Machine-learning estimates (not calculations)

With ML-r2SCAN+U, we obtain for CaP₂Se₇V (space group P1̄, No. 2) an elastic constant (C11) of 54 GPa. With ML-DFT-r2SCAN, we obtain for Ca2La12YS15 (space group C2/m) an elastic constant (C11) of 136 GPa. With ML-DFT-r2SCAN, we obtain for CoCu₂Pd (space group Amm2, No. 38) an elastic constant (C11) of 266 GPa. With ML-DFT-r2SCAN, we obtain for GaMn₂N (space group P3, No. 143) an elastic constant (C11) of 188 GPa. Calculations on Sr2PoF2 (space group I4/mmm) with ML-r2SCAN+rVV10 yield an elastic constant (C11) of 96 GPa. With ML-DFT-r2SCAN, we obtain for Bi2(SO3)3 (space group P21/c) an elastic constant (C11) of 79 GPa. Calculations on Ti3Mn2Si (space group P-3m1) with ML-DFT-r2SCAN yield an elastic constant (C11) of 285 GPa. With ML-DFT-r2SCAN, we obtain for GaPtV (space group Cmmm, No. 65) an elastic constant (C11) of 228 GPa. Calculations on BaCuPtSr (space group Amm2, No. 38) with ML-DFT-r2SCAN yield an elastic constant (C11) of 63 GPa. Calculations on Ra3Bi2Si (space group Immm) with ML-r2SCAN+rVV10 yield an elastic constant (C11) of 53 GPa. With ML-DFT-r2SCAN, we obtain for LuSc15W16N48 (space group P-1) an elastic constant (C11) of 308 GPa. Calculations on AuMnPS₄ (space group P4₁22, No. 91) with ML-DFT-r2SCAN yield an elastic constant (C11) of 84 GPa. Calculations on Ca₅Sc₈Sn₁₅ (space group P2, No. 3) with ML-DFT-r2SCAN yield an elastic constant (C11) of 110 GPa. Calculations on Fe3Ti(MnO4)6 (space group R3) with ML-r2SCAN+U yield an elastic constant (C11) of 134 GPa. Calculations on Ba₃La₃Pt₈Si₈ (space group Immm, No. 71) with ML-DFT-r2SCAN yield an elastic constant (C11) of 159 GPa. Calculations on CrInSe₃ (space group P2₁/m, No. 11) with ML-DFT-r2SCAN yield an elastic constant (C11) of 78 GPa. Calculations on CoIn₅Y (space group P4/mmm, No. 123) with ML-DFT-r2SCAN yield an elastic constant (C11) of 135 GPa. With ML-DFT-r2SCAN, we obtain for AgInLa (space group P6̄2m, No. 189) an elastic constant (C11) of 100 GPa. Calculations on C₃Ca₂O₃Sr₂ (space group Ama2, No. 40) with ML-DFT-r2SCAN yield an elastic constant (C11) of 146 GPa. With ML-DFT-r2SCAN, we obtain for α-AlBaF₅ an elastic constant (C11) of 94 GPa. With ML-r2SCAN+U, we obtain for BF₅Mg (space group C2/c, No. 15) an elastic constant (C11) of 83 GPa. Calculations on Co₂MnNi₂ (space group C2/m, No. 12) with ML-DFT-r2SCAN yield an elastic constant (C11) of 306 GPa. Calculations on Fe₆Ga₂N (space group P4/mmm, No. 123) with ML-DFT-r2SCAN yield an elastic constant (C11) of 261 GPa. Calculations on Cu₃Ga₃H₆O₂₂S₆ (space group P2₁/c, No. 14) with ML-DFT-r2SCAN yield an elastic constant (C11) of 81 GPa.